Estimated by a model fitted to DFT

fcc Rh(111) on monoclinic BiS<sub>2</sub>(10-1) / estimated r2SCAN+rVV10 (remark: this method failed a lab check: work of separation) / work of separation: 2.45 J/m2
I4/mmm Bi2O2Se(101) on P63/mmc SrCuAs(0001) / estimated r2SCAN+rVV10 / work of separation: 1.35 J/m2
anti-ThCr2Si2-type Gd<sub>2</sub>BiO<sub>2</sub>(101) on cubic ScPt<sub>3</sub>(110) / estimated r2SCAN+rVV10 / work of separation: 2.28 J/m2
Pm-3m PaIr3(100) on Fm-3m KH(100) / estimated r2SCAN+rVV10 (remark: this method failed a lab check: work of separation) / work of separation: 1.9 J/m2
B-terminated ScB<sub>2</sub>(0001) covered by W(110) / estimated r2SCAN+rVV10 (remark: this method has passed no lab check, and failed one on pairs that react) / work of separation: 6.47 J/m2
Ta<sub>2</sub>O<sub>5</sub>(100) covered by Rh(111) / estimated r2SCAN+rVV10 (remark: this method failed a lab check: a work of adhesion's change between two substrates) / work of separation: 1.25 J/m2
anti-ThCr2Si2-type La<sub>2</sub>BiO<sub>2</sub>(103) on hexagonal Pt<sub>2</sub>Ge(10-10) / estimated r2SCAN+rVV10 / work of separation: 1.71 J/m2
cubic CaTe(100) on cubic SrF<sub>2</sub>(110) / estimated r2SCAN+rVV10 / work of separation: 0.45 J/m2
Fm-3m Ag(111) on Pm-3m FeNi3(111) / estimated r2SCAN+rVV10 / work of separation: 2.81 J/m2
tetragonal MnIr(112) on hexagonal NaO(10-10) / estimated r2SCAN+rVV10 (remark: this method failed a lab check: work of separation) / work of separation: 2.78 J/m2
hexagonal NiSb(10-11) on orthorhombic CoB(210) / estimated r2SCAN+rVV10 / work of separation: 2.89 J/m2
Al-terminated Ti<sub>2</sub>AlC(0001) covered by Rh(001) / estimated r2SCAN+rVV10 (remark: this method has passed no lab check, and failed one on pairs that react) / work of separation: 5.66 J/m2
hexagonal Nb<sub>2</sub>AlC(0001) on cubic AlAs(111)B / estimated r2SCAN+rVV10 (remark: this method failed a lab check: work of separation) / work of separation: 3.52 J/m2
hexagonal NbSe<sub>2</sub>(0001) on monoclinic YTaO<sub>4</sub>(010) / estimated r2SCAN+rVV10 (remark: this method failed a lab check: work of separation) / work of separation: 0.3 J/m2
cubic Mo<sub>3</sub>Si(110) on cubic Cu<sub>3</sub>NbSe<sub>4</sub>(110) / estimated r2SCAN+rVV10 (remark: this method failed a lab check: work of separation) / work of separation: 2.7 J/m2
tetragonal Sn(110) on hexagonal Mg(0001) / estimated r2SCAN+rVV10 / work of separation: 1.29 J/m2
antifluorite Ir<sub>2</sub>P(110) on oP<sub>10</sub>-CrB<sub>4</sub>(100) / estimated r2SCAN+rVV10 / work of separation: 4.31 J/m2
CaCu5-type YCo<sub>5</sub>(10-10) on C15 YRh<sub>2</sub>(100) / estimated r2SCAN+rVV10 / work of separation: 3.73 J/m2
monoclinic TaSe<sub>3</sub>(10-2) on Chevrel-phase Mo<sub>3</sub>Te<sub>4</sub>(01-12) / estimated r2SCAN+rVV10 / work of separation: 0.34 J/m2
bcc Mo(100) on orthorhombic Rh<sub>2</sub>S<sub>3</sub>(100) / estimated r2SCAN+rVV10 (remark: this method failed a lab check: work of separation) / work of separation: 3.58 J/m2
chalcopyrite MgGeP<sub>2</sub>(100) on cubic ZnS(110) / estimated r2SCAN+rVV10 / work of separation: 0.66 J/m2
hcp Os(0001) on hexagonal LaGa<sub>2</sub>(0001) / estimated r2SCAN+rVV10 / work of separation: 3.84 J/m2
Fm-3m Ir(100) on Fd-3m LaNi2(100) / estimated r2SCAN+rVV10 / work of separation: 4.5 J/m2
B2 TiTc(100) on rock-salt ThP(100) / estimated r2SCAN+rVV10 / work of separation: 3.3 J/m2
fcc Pd(100) on SiO<sub>2</sub>(110) [I-42d] / estimated r2SCAN+rVV10 (remark: this method failed a lab check: work of separation) / work of separation: 1.6 J/m2
P-6m2 WC(11-20) on I4/mcm Ta2Si(112) / estimated r2SCAN+rVV10 / work of separation: 5.52 J/m2
antifluorite Rh<sub>2</sub>P(110) on fcc Ni(111) / estimated r2SCAN+rVV10 / work of separation: 3.48 J/m2
Fddd Ag2SO4(001) on R-3 CaPtF6(01-12) / estimated r2SCAN+rVV10 / work of separation: 0.63 J/m2
fcc Pb(100) on hexagonal YGa<sub>2</sub>(0001) / estimated r2SCAN+rVV10 / work of separation: 1.9 J/m2
P4/mmm FePt(001) on P63/mmc YCuO2(11-20) / estimated r2SCAN+rVV10 (remark: this method failed a lab check: work of separation) / work of separation: 1.6 J/m2
tetragonal Zr<sub>3</sub>GeO<sub>8</sub>(001) on cubic BeS(100) / estimated r2SCAN+rVV10 / work of separation: 2 J/m2
C2/m CuAl(11-2) on Pm-3n Cr3Si(110) / estimated r2SCAN+rVV10 / work of separation: 4.77 J/m2